Surrogate-model predictions for possibly hypothetical materials:

| crystal | space group | system | theory | remark | result |
|---|---|---|---|---|---|
| Sn(110) (I41/amd)/YAg2(0001) (P6/mmm) | - | - | ML-r²SCAN+rVV10 | this method failed a lab check | W_sep 2.18 J/m^2 |
| monoclinic CuLuO3 | C2/m, #12 | (001) facet | ML-r2SCAN | - | DFT-r2SCAN CO adsorption energy -0.68 eV |
| cubic HfY2S4I2O20 | I-43m, #217 | - | ML-r²SCAN+rVV10 | - | shear elastic modulus 28.6 GPa |
| C8H11ClCoN3O5Ta | C2/m | - | ML-HSE06 | - | estimated electronic band gap 3.79 eV |
| In0.375Al0.625As0.625P0.375–Al0.625Ga0.375As heterointerface, pseudomorphic on GaAs(001) | - | - | ML-HSE06 + SOC | this method failed a lab check | conduction band lineup (Al0.625Ga0.375As measured from In0.375Al0.625As0.625P0.375) 0.12 eV |
| crystalline Nb3TiN4 on amorphous SiO2 | - | - | ML-r2SCAN | a learned potential made the glass | rigid work of separation 0.73 J/m^2 |
| CoLaTaB glass (atomic ratio Co:La:Ta:B = 64:14:12:10) | - | - | ML-r2SCAN | a learned potential made the glass | formation energy per atom 0.04 eV/atom |
| amorphous SiO2/HfO2 gate stack with 75% V–25% Y oxide dipole layer | - | - | ML-r2SCAN | a learned potential made the glass; this method failed a lab check; the HfO2 is largely crystalline | shift in threshold voltage -0.224 V |
| Ba3Pt2Sb4 | C2/m | (11-3) surface | ML-r2SCAN | - | WF 3.51 eV |
| BaSrH2F6 | C2/c | (110) surface | ML-r2SCAN | - | surface energy per unit area 0.35 J/m^2 |
| fluorite-type BaF2(111)–CoAl(110) interface | - | - | ML-r²SCAN+rVV10 with HSE06 band edges | - | electron barrier height 3.04 eV |
| Ba3WN4 | Pbca | - | ML-HSE06 | - | ε_inf 4.92 |
| hexagonal TaPr3O4I6 | P63/m, #176 | - | ML-r²SCAN+rVV10 | - | shear elastic modulus 19.5 GPa |
| cubic WIr2Mo2NbZr2 | Fm-3m, #225 | (110) facet | ML-r2SCAN | - | surface energy per unit area 2.50 J/m^2 |
| tetragonal SnGd4Se3 | I4/mmm, #139 | (114) facet | ML-r²SCAN+rVV10 | - | WF 3.09 eV |
| SiAsSbTeSe glass (atomic ratio Si:As:Sb:Te:Se = 6:7:21:57:9) | - | - | ML-HSE06 | a learned potential made the glass | estimated band gap excluding tail states 1.37 eV |